Surrogate-model predictions

[estimated HSE06] 4H-SiC (P63mc), complex of a Ti atom occupying a Si site and an extra, interstitial Cu atom: binding energy (positive if they attract) (Ti_Si(0) + Cu_i(0) → Ti_Si–Cu_i(0)) = 0.92 eV
[ML-estimated HSE06] α-Al2O3, 1NN complex of substitutional As on the Al site with the C_O substitutional defect (remark: shallow levels aren't counted): location of ε(+2/+1) above the valence band edge = 2.29 eV